junction between GaSb$_{0.625}$P$_{0.375}$ and MgSe on InAs(110) by ML-HSE06 + SOC (remark: this method failed a lab check) → electron barrier from the first layer into the second 0.55 eV
junction between In$_{0.125}$Al$_{0.875}$As$_{0.9375}$P$_{0.0625}$ and Ga$_{0.375}$Al$_{0.625}$As on GaAs$_{0.4375}$Sb$_{0.5625}$(001) by ML-HSE06 + SOC (remark: this method failed a lab check) → electron barrier from the first layer into the second 0.05 eV
junction between ZnTe$_{0.75}$Se$_{0.25}$ and MgSe on In$_{0.75}$Al$_{0.25}$As(001) by ML-HSE06 + SOC (remark: this method failed a lab check) → electron barrier from the first layer into the second 0.00 eV
In0.5625Ga0.4375As/In0.3125Ga0.6875As0.5625Sb0.4375 on In0.25Ga0.75Sb(001) by ML-HSE06 + SOC (remark: this method failed a lab check) → electron barrier from the first layer into the second 0.25 eV
junction between Ga$_{0.3125}$In$_{0.6875}$As and Hg$_{0.125}$Mg$_{0.875}$S$_{0.5625}$Se$_{0.4375}$ on GaAs$_{0.875}$Sb$_{0.125}$(001) by ML-HSE06 + SOC (remark: this method failed a lab check) → electron barrier from the first layer into the second 0.65 eV
junction between InP$_{0.625}$As$_{0.375}$ and AlSb$_{0.5625}$As$_{0.4375}$ on InAs(001) by ML-HSE06 + SOC (remark: this method failed a lab check) → electron barrier from the first layer into the second 0.82 eV
junction between Ge and Ge$_{0.46875}$Si$_{0.53125}$ on Si$_{0.5}$Ge$_{0.5}$(001) by ML-HSE06 + SOC (remark: this method failed a lab check) → electron barrier from the first layer into the second -0.27 eV
junction between Ga$_{0.6875}$In$_{0.3125}$As and In$_{0.25}$Al$_{0.75}$As$_{0.1875}$Sb$_{0.8125}$ on InAs$_{0.0625}$P$_{0.9375}$(001) by ML-HSE06 + SOC (remark: this method failed a lab check) → electron barrier from the first layer into the second 0.88 eV
Al0.4375Ga0.5625As0.4375Sb0.5625/In0.9375Ga0.0625P on GaP(001) by ML-HSE06 + SOC (remark: this method failed a lab check) → electron barrier from the first layer into the second -0.12 eV
junction between Ge and Zn$_{0.9375}$Hg$_{0.0625}$Se on In$_{0.125}$Ga$_{0.875}$As(110) by ML-HSE06 + SOC (remark: this method failed a lab check) → electron barrier from the first layer into the second 0.05 eV
Ge/Si0.875Ge0.125 on GaAs(110) by ML-HSE06 + SOC (remark: this method failed a lab check) → electron barrier from the first layer into the second -0.38 eV
Al0.875Ga0.125As/Al0.5625Ga0.4375As on GaAs(001) by ML-HSE06 + SOC (remark: this method failed a lab check) → electron barrier from the first layer into the second 0.18 eV
junction between Ga$_{0.5}$In$_{0.5}$As and CdTe$_{0.25}$S$_{0.75}$ on GaSb(001) by ML-HSE06 + SOC (remark: this method failed a lab check) → electron barrier from the first layer into the second 0.36 eV
junction between GaAs and Al$_{0.3125}$Ga$_{0.6875}$As$_{0.75}$P$_{0.25}$ on GaAs(001) by ML-HSE06 + SOC (remark: this method failed a lab check) → electron barrier from the first layer into the second 0.31 eV
junction between In$_{0.5625}$Al$_{0.4375}$As and Hg$_{0.0625}$Mg$_{0.9375}$S$_{0.8125}$Se$_{0.1875}$ on GaAs(110) by ML-HSE06 + SOC (remark: this method failed a lab check) → electron barrier from the first layer into the second 0.18 eV
CdS/In0.1875Al0.125Ga0.6875P on GaAs(001) by ML-HSE06 + SOC (remark: this method failed a lab check) → electron barrier from the first layer into the second 0.82 eV
In0.375Al0.625N/In0.25Al0.75N on GaN(10−10) by ML-HSE06 + SOC (remark: this method failed a lab check) → electron barrier from the first layer into the second 0.42 eV
junction between Mg$_{0.25}$Zn$_{0.75}$Se and In$_{0.6875}$Al$_{0.1875}$Ga$_{0.125}$As$_{0.8125}$Sb$_{0.1875}$ on GaAs(001) by ML-HSE06 + SOC (remark: this method failed a lab check) → electron barrier from the first layer into the second -0.42 eV
In0.5Al0.1875Ga0.3125As/In0.5Ga0.5As0.125P0.875 on In0.5Al0.5As(001) by ML-HSE06 + SOC (remark: this method failed a lab check) → electron barrier from the first layer into the second 0.27 eV
junction between Mg$_{0.1875}$Zn$_{0.8125}$Se and Al$_{0.25}$Ga$_{0.75}$As$_{0.0625}$P$_{0.9375}$ on GaAs(001) by ML-HSE06 + SOC (remark: this method failed a lab check) → electron barrier from the first layer into the second -0.05 eV
In0.4375Ga0.5625P/GaP0.5625Sb0.4375 on InAs(001) by ML-HSE06 + SOC (remark: this method failed a lab check) → electron barrier from the first layer into the second 0.15 eV
junction between In$_{0.4375}$Al$_{0.5625}$As$_{0.375}$Sb$_{0.625}$ and In$_{0.5625}$Ga$_{0.4375}$As$_{0.3125}$Sb$_{0.6875}$ on InP(001) by ML-HSE06 + SOC (remark: this method failed a lab check) → electron barrier from the first layer into the second -0.49 eV
junction between Ga$_{0.0625}$Al$_{0.9375}$Sb and InSb$_{0.25}$As$_{0.75}$ on In$_{0.25}$Ga$_{0.75}$Sb(001) by ML-HSE06 + SOC (remark: this method failed a lab check) → electron barrier from the first layer into the second -1.37 eV
junction between Ga$_{0.875}$Al$_{0.125}$N and Ga$_{0.625}$In$_{0.375}$N on GaN(10$\bar{1}$0) by ML-HSE06 + SOC (remark: this method failed a lab check) → electron barrier from the first layer into the second -0.99 eV
GaAs0.0625Sb0.9375/In0.125Al0.8125Ga0.0625Sb on GaAs(001) by ML-HSE06 + SOC (remark: this method failed a lab check) → electron barrier from the first layer into the second -0.26 eV
junction between CdSe and In$_{0.6875}$Ga$_{0.3125}$As$_{0.4375}$P$_{0.5625}$ on InP(110) by ML-HSE06 + SOC (remark: this method failed a lab check) → electron barrier from the first layer into the second 0.12 eV
In0.25Ga0.75As/In0.0625Al0.3125Ga0.625P on GaAs(001) by ML-HSE06 + SOC (remark: this method failed a lab check) → electron barrier from the first layer into the second 0.26 eV
junction between GaSb$_{0.4375}$As$_{0.5625}$ and Mg$_{0.3125}$Zn$_{0.6875}$S on Zn$_{0.5}$Mg$_{0.5}$S(110) by ML-HSE06 + SOC (remark: this method failed a lab check) → electron barrier from the first layer into the second 0.34 eV
junction between Hg$_{0.0625}$Zn$_{0.9375}$Se$_{0.5}$Te$_{0.5}$ and MgTe$_{0.5625}$S$_{0.4375}$ on InP(001) by ML-HSE06 + SOC (remark: this method failed a lab check) → electron barrier from the first layer into the second 0.55 eV
junction between InSb$_{0.375}$P$_{0.625}$ and CdTe$_{0.6875}$Se$_{0.3125}$ on InSb(001) by ML-HSE06 + SOC (remark: this method failed a lab check) → electron barrier from the first layer into the second 0.48 eV
junction between GaSb$_{0.8125}$As$_{0.1875}$ and Ga$_{0.25}$In$_{0.75}$As on In$_{0.175}$Ga$_{0.825}$As(001) by ML-HSE06 + SOC (remark: this method failed a lab check) → electron barrier from the first layer into the second -0.80 eV
Al0.125Ga0.875N/In0.0625Al0.1875Ga0.75N on AlN(10−10) by ML-HSE06 + SOC (remark: this method failed a lab check) → electron barrier from the first layer into the second -0.13 eV